# Estimates from a network trained on simulations for materials that may not exist (not first-principles results)

Q: What does ML-r2SCAN+rVV10 give for K8As2Te in P3m1?
A: The bulk modulus B0 is 15 GPa.

Task: estimate the ML-r2SCAN+rVV10 result for the RbTa2Te4S6(11-20) surface in R3 (from the bulk band edges).
Answer: ionization energy 4.9 eV

Q: What does ML-HSE06 give for the Sr4Ru2O5F8(0 1 0) surface in Cm (from the bulk band edges)?
A: The ionization energy is 6.9 eV.

Task: estimate the ML-r2SCAN result for the Ba2PdCu(1 0 2) surface in P2_1/m.
Answer: WF 2.3 eV